According to ML-r²SCAN, Sr3Li5Zn10Ge2 (space group Pnma) has a plasmonic FOM (−Re ε/Im ε) at 633 nm of 0.32.

At the ML-r²SCAN level, Ag3Ir3CuSn2 (space group P-62m) shows a plasmonic FOM (−Re ε/Im ε) at 633 nm of 0.20.

At the ML-r²SCAN level, Pr12Y8Sc7In2Ga11 (space group Pm) shows a plasmonic FOM (−Re ε/Im ε) at 633 nm of 0.09.

At the ML-r²SCAN level, La2MgAl4In2Ag3 (space group P1) shows a plasmonic FOM (−Re ε/Im ε) at 633 nm of 0.10.

According to ML-r²SCAN, Ga8Rh3 (space group C2/m) has a plasmonic FOM (−Re ε/Im ε) at 633 nm of 0.01.

At the ML-r²SCAN level, Sr6Ag5Bi (space group P42/mbc) shows a plasmonic FOM (−Re ε/Im ε) at 633 nm of 0.15.

According to ML-r²SCAN, SrPd3In2 (space group C2/m) has a plasmonic FOM (−Re ε/Im ε) at 633 nm of 0.74.

At the ML-r²SCAN level, Ti6IrGe2 (space group P-62m) shows a plasmonic FOM (−Re ε/Im ε) at 633 nm of 0.11.